Estimates for ideal, clean interfaces

R-3m Bi(0001) on Im-3m Cr(100) by estimated r²SCAN+rVV10 => work of separation 1.49 J m-2
fcc Co(111) on top of tetragonal CuInS2(110) by estimated r²SCAN+rVV10 (remark: this method failed a lab check: work of separation) => work of separation 1.9 J m-2
monoclinic LaTaO4(100) on top of orthorhombic AlGaN2(100) [wurtzite (11-20)] by estimated r²SCAN+rVV10 => work of separation 1.44 J m-2
Ce(111) on polar orthorhombic hafnia-structured ZrO2(210) by estimated r²SCAN+rVV10 (remark: this method failed a lab check: a work of adhesion's change between two substrates) => work of separation 1.82 J m-2
orthorhombic Si2CN4(100) on top of cubic TiCoSb(110) by estimated r²SCAN+rVV10 => work of separation 1.62 J m-2
Na(110) on YOF(0001) by estimated r²SCAN+rVV10 (remark: this method failed a lab check: a work of adhesion's change between two substrates) => work of separation 0.46 J m-2
L12 CuAu3(111) on top of fcc Pt(111) by estimated r²SCAN+rVV10 => work of separation 3.33 J m-2
tetragonal Ta3B2(110) on top of cubic Pd16S7(110) by estimated r²SCAN+rVV10 => work of separation 4.27 J m-2
tetragonal FePt(100) on top of tetragonal Ni3P(110) by estimated r²SCAN+rVV10 => work of separation 3.34 J m-2
Pm-3m Ti3AlC(100) on C2/m CuAl(001) by estimated r²SCAN+rVV10 => work of separation 3.74 J m-2
fluorite CaF2(110) on top of β-Ba2TiO4(10-1) by estimated r²SCAN+rVV10 => work of separation 0.97 J m-2
rutile RuO2(101) on top of CaCu5-type ThIr5(10-10) by estimated r²SCAN+rVV10 => work of separation 3.73 J m-2